# ML estimates for real and hypothetical materials (not calculations)

We ran ML-r²SCAN+U on ordered Cs0.25Li0.75FeGe2O6 (space group P-1) (at a temperature of 300 K) and found that its k_L (no isotope scattering) is 2.7 W m⁻¹ K⁻¹.
When Be2BiAs (space group I-42d) is calculated with ML-r²SCAN+rVV10, the Tr(κ_L)/3 of the isotopically pure material at 300 K (BTE, r2SCAN functional) is 25 W m⁻¹ K⁻¹.
When SrTi2ZnSnO8 (space group P-31c) (at a temperature of 300 K) is calculated with ML-r²SCAN+U, the k_L (no isotope scattering) is 4 W m⁻¹ K⁻¹.
We ran ML-r2SCAN meta-GGA on CaTm6Cd3Ge2S17 (space group I-4m2) (at a temperature of 300 K) and found that its k_L (no isotope scattering) is 1.2 W m⁻¹ K⁻¹.
We ran ML-r2SCAN meta-GGA on Ag2LiTaS4 (space group Pmn21) (at 300 K) and found that its k_L (no isotope scattering) is 0.6 W m⁻¹ K⁻¹.
We ran ML-r2SCAN meta-GGA on BaSr2CrN4 (space group P3_121) (temperature: 300) and found that its Tr(κ_L)/3 of the isotopically pure material at 300 K (BTE, r2SCAN functional) is 2.1 W m⁻¹ K⁻¹.
When Tb3NO3 (space group Pnma) (at a temperature of 300 K) is calculated with ML-r2SCAN meta-GGA, the k_L (no isotope scattering) is 6 W m⁻¹ K⁻¹.
We ran ML-r²SCAN+U on La3V3Ag3PO13 (space group I4_1/amd) (at a temperature of 300 K) and found that its k_L (no isotope scattering) is 1.1 W m⁻¹ K⁻¹.
When Sb2Te2S (space group R-3m) (at a temperature of 300 K) is calculated with ML-r²SCAN+rVV10, the k_L (no isotope scattering) is 1.7 W m⁻¹ K⁻¹.
When ZnIn2SeO3 (space group Cm) (at a temperature of 300 K) is calculated with ML-r²SCAN+rVV10, the k_L (no isotope scattering) is 9 W m⁻¹ K⁻¹.
When Sc2Ge9Te12Pb (space group R-3m) is calculated with ML-r2SCAN meta-GGA, the Tr(κ_L)/3 of the isotopically pure material at 300 K (BTE, r2SCAN functional) is 1.0 W m⁻¹ K⁻¹.
We ran ML-r²SCAN+U on SrNiSn2O6 (space group C2/c) (at a temperature of 300 K) and found that its k_L (no isotope scattering) is 4 W m⁻¹ K⁻¹.
When RbLaHgSe3 (space group Cmcm) (at a temperature of 300 K) is calculated with ML-r²SCAN+rVV10, the k_L (no isotope scattering) is 0.8 W m⁻¹ K⁻¹.
We ran ML-r2SCAN meta-GGA on YBiSe3 (space group Cmcm) and found that its Tr(κ_L)/3 of the isotopically pure material at 300 K (BTE, r2SCAN functional) is 1.3 W m⁻¹ K⁻¹.
We ran ML-r2SCAN meta-GGA on K3Ag2GaAsP17 (space group Cmcm) (temperature: 300) and found that its Tr(κ_L)/3 of the isotopically pure material at 300 K (BTE, r2SCAN functional) is 0.5 W m⁻¹ K⁻¹.
We ran ML-r²SCAN+rVV10 on HfGeS4 (space group C2/m) (at a temperature of 300 K) and found that its k_L (no isotope scattering) is 5 W m⁻¹ K⁻¹.